C12H28S6NiO6 [No. 2] was studied in ML-r²SCAN+rVV10, where its CBM effective mass equals 15.9 m_e.
a-B-P-Ni-H (16 at.% P, 12 at.% Ni and 11 at.% H, balance B, ρ = 2.339 g/cm³) was studied in ML-r²SCAN+rVV10 (remark: a learned potential made the glass), where its energy of formation equals 0.08 eV per atom.
Ag2MnF6 [No. 136] was studied in ML-r²SCAN+U, where its hole effective mass equals 3.8 m_e.
Within ML-r²SCAN with HSE06 band edges, a N_O center in Zn2MoO4(TeO3) [No. 4] (remark: further charges may be stable) is found to have a charge-state transition level (0/−1) referenced to the VBM of 1.69 eV.
Within an ML model of a dielectric-dependent hybrid + SOC, the PbSnO3–PbZrO3 heterointerface, pseudomorphic on SrZrO3(001) (remark: this method failed a lab check) is found to have a ΔEc (PbZrO3 relative to PbSnO3) of 0.78 eV.
Within ML-HSE06+D3, K5Se3 [No. 87] is found to have a predicted band gap Eg of 1.59 eV.
The (312) facet of MgNi2Pd9Te2 [No. 12] was studied in ML-DFT (r2SCAN), where its DFT-r2SCAN adsorption energy of atomic fluorine equals -0.49 eV.
The (10-11) surface of Li9Zr4Sc5Mo6O38 [R-3] was studied in ML-DFT (r2SCAN), where its E_surf equals 0.86 J m⁻².
Within ML-r²SCAN, averaged at 300 K, over all directions, Gd4CON2 [Pmn21] is found to have an average hole effective mass of 0.77 m_e.
Within ML-HSE06 + SOC, the InAlAs (43.75% In)–AlGaAs (81.25% Al) heterointerface, pseudomorphic on GaP(001) (remark: this method failed a lab check) is found to have a ΔEv (In0.4375Al0.5625As relative to Al0.8125Ga0.1875As) of 0.32 eV.
Within ML-r²SCAN+rVV10, P4/nmm LaCuOS (001) on a Pnma Ca3SiO (001) substrate (remark: this method failed a lab check) is found to have an ideal work of separation (W_sep) of 1.77 J m⁻².
Within ML-r²SCAN+rVV10, a-(Si0.74Hf0.26)O2 (remark: a learned potential made the glass) is found to have a density of 3.77 g/cm³.